glassy (Al2O3)0.527(MgO)0.26(SiO2)0.214 / ML-r2SCAN with HSE06's shift (remark: a learned potential made the glass; this method failed a lab check) / estimated Tauc gap: 5.51 eV
Ca3Hf2O7 in #63, Gd at the Ca position / ML-DD-RSH-CAM (remark: further charges may be stable; 4f levels left out) / transition level above valence band (0/-1): 6.78 eV
C20H22Br2N2O2 in P-1 / ML-HSE06 / estimated band gap: 3.64 eV
glassy (Al2O3)0.562(SiO2)0.359(SrO)0.078 / ML-r2SCAN (remark: a learned potential made the glass) / formation energy: -3.09 eV/atom
Th3Co13B2 in #191 / ML-r2SCAN / bulk modulus: 164 GPa
Th5Br8F12 in #91 / ML-r2SCAN+rVV10 / formation energy: -3.49 eV per atom
Sr3TaP4 in #146, (P_Ta + Ta_P) defect complex, charge: 0 / ML-r2SCAN+rVV10 / energy to exchange two nearby atoms: 3.03 eV
CaHgCl2 in #166 / ML-r2SCAN+rVV10 / mean electron effective mass: 0.64 electron masses
LiNb2O5 in #14 / ML-r2SCAN / formation energy: -2.78 eV per atom
La2O3(0001) (P-3m1)/MgS(100) (Fm-3m) heterojunction / ML-r2SCAN+rVV10 with HSE06 band edges / valence offset (film less substrate): -1.20 eV
BaCuSn2 in #129 / ML-r2SCAN / estimated band gap: 0.00 eV
LiAgC2 in P-6m2, temperature: 300 / ML-r2SCAN / mean lattice thermal conductivity with one isotope of each element at 300 K by the Boltzmann equation in r2SCAN: 11.3 W/(m K)
(010)-oriented CuVMoTeO8 surface in #2, from the bulk band edges / ML-r2SCAN / ionization potential: 6.08 eV
glassy (TiO2)0.78(WO3)0.22 / ML-r2SCAN+rVV10 (remark: a learned potential made the glass) / density: 4.64 g/cm³
selenium in aluminum at 900 K / ML-r2SCAN / free energy of segregation to grain boundaries: -0.87 eV
Sc4Ir3Zn in #166, (Sc_Ir + Ir_Sc) defect complex, charge: 0 / ML-r2SCAN / energy to exchange two nearby atoms: 2.72 eV
(211)-oriented As2P4O15 surface in #223, from the bulk band edges / ML-r2SCAN / ionization potential: 9.28 eV
junction between SrTi0.25Hf0.75O3 and LaScO3 on a (001) Ba0.5Pb0.5SnO3 substrate / an ML model of a dielectric-dependent hybrid with spin–orbit coupling (remark: this method failed a lab check) / electron barrier from the first layer into the second: 1.47 eV
C9H16DyLiO9 in P-1 / ML-r2SCAN+rVV10 / formation energy: -0.91 eV per atom
YIr2O6 in #162 / ML-r2SCAN+rVV10 / shear modulus: 59 GPa
(100)-oriented CoPt2 surface in #141 / ML-r2SCAN / surface energy: 1.97 J/m²
NaBeSb in #194 / an ML model of an optimally tuned hybrid with spin-orbit coupling / estimated band gap: 1.52 eV
CuAlO(OH)2 in #4 / ML-r2SCAN / static dielectric constant: 9.0
amorphous Si85Sc15 oxide / ML-r2SCAN (remark: a learned potential made the glass) / estimated gap with tail states: 4.61 eV